amorphous 55SiO$_2$-29MgO-16HfO$_2$ (mol%) was studied in ML-r²SCAN+rVV10 (remark: a learned potential made the glass), where its density equals 3.78 g cm⁻³.